Within ML-r2SCAN meta-GGA, rhombohedral ZnIn4Ga3Sn2 (#166) is found to have a reflectance (λ = 633 nm) of 86.9 %.
Within ML-r2SCAN meta-GGA, rhombohedral VFe4P12 (#146) is found to have a reflectance (λ = 633 nm) of 45.1 %.
Within ML-r2SCAN meta-GGA, orthorhombic Th2FeB10 (#55) is found to have a reflectance (λ = 633 nm) of 40.4 %.
monoclinic Zr5Sc9Ni6Sn10 (#12) was studied in ML-r2SCAN meta-GGA, where its reflectance (λ = 633 nm) equals 49.8 %.
tetragonal CeAlV2Zn2Fe2 (#123) was studied in ML-r2SCAN meta-GGA, where its reflectance (λ = 633 nm) equals 55.7 %.
Within ML-r2SCAN meta-GGA, orthorhombic Sc4CrO (#63) is found to have a reflectance (λ = 633 nm) of 48.4 %.
tetragonal Hf2Pt3Au (#99) was studied in ML-r2SCAN meta-GGA, where its reflectance (λ = 633 nm) equals 34.1 %.
Within ML-r2SCAN meta-GGA, La2AgAl9 (P4/mmm) is found to have a reflectance (λ = 633 nm) of 66.0 %.
Y4MgTe2Au (R-3m) was studied in ML-r2SCAN meta-GGA, where its reflectance (λ = 633 nm) equals 41.0 %.
trigonal Na2LaSb2 (#164) was studied in ML-r2SCAN+rVV10, where its reflectance (λ = 633 nm) equals 28.9 %.
Within ML-r2SCAN meta-GGA, orthorhombic La3AlBi3Pd6 (#63) is found to have a reflectance (λ = 633 nm) of 50.2 %.
Within ML-r2SCAN+rVV10, SrIn2Bi2 (Cmcm) is found to have a reflectance (λ = 633 nm) of 65.4 %.
Within ML-r2SCAN meta-GGA, tetragonal Y4AlGa2Si3Ni4Au3 (#107) is found to have a reflectance (λ = 633 nm) of 49.9 %.
Within ML-r2SCAN meta-GGA, trigonal La3Al4Si6 (#164) is found to have a reflectance (λ = 633 nm) of 45.8 %.
rhombohedral CaP6B (#166) was studied in ML-r2SCAN meta-GGA, where its reflectance (λ = 633 nm) equals 30.6 %.
trigonal Ta12Nb3In3Ge9Au (#156) was studied in ML-r2SCAN meta-GGA, where its reflectance (λ = 633 nm) equals 51.8 %.
Within ML-r2SCAN meta-GGA, triclinic AlFe7CoSiW6 (#1) is found to have a reflectance (λ = 633 nm) of 57.3 %.
rhombohedral Y2V2Co15 (#166) was studied in ML-r2SCAN meta-GGA, where its reflectance (λ = 633 nm) equals 61.0 %.
tetragonal Tl2Gd2Si2O (#139) was studied in ML-r2SCAN meta-GGA, where its reflectance (λ = 633 nm) equals 51.5 %.
Within ML-r2SCAN meta-GGA, monoclinic NaSr8Au3N2 (#8) is found to have a reflectance (λ = 633 nm) of 39.8 %.
IrAs4 (I4/mmm) was studied in ML-r2SCAN meta-GGA, where its reflectance (λ = 633 nm) equals 48.4 %.
Within ML-r2SCAN meta-GGA, orthorhombic ScTaAl (#62) is found to have a reflectance (λ = 633 nm) of 55.1 %.
Within ML-r2SCAN meta-GGA, tetragonal La2AgGa2 (#127) is found to have a reflectance (λ = 633 nm) of 54.9 %.
orthorhombic La10Ta5Cu3Ru2 (#44) was studied in ML-r2SCAN meta-GGA, where its reflectance (λ = 633 nm) equals 60.2 %.